A fitted model's guesses:

[ML-r2SCAN+rVV10] Ga₇InSe₁₁ in No. 1, temperature: 300: r2SCAN-BTE orientationally averaged lattice thermal conductivity at 300 K in the isotopically pure limit = 0.98 W/(m·K)
[ML-DFT (r2SCAN)] BeH₂ (beryllium hydride) in No. 8, at a temperature of 300 K: lattice thermal conductivity without isotope scattering = 16.6 W/(m·K)
[ML-r2SCAN+rVV10] Ga₃AsP₂ in No. 9: r2SCAN-BTE orientationally averaged lattice thermal conductivity at 300 K in the isotopically pure limit = 46 W/(m·K)
[ML-DFT (r2SCAN)] HgZn₇Mg₂₄O₃₂ in No. 55, at a temperature of 300 K: lattice thermal conductivity without isotope scattering = 10.6 W/(m·K)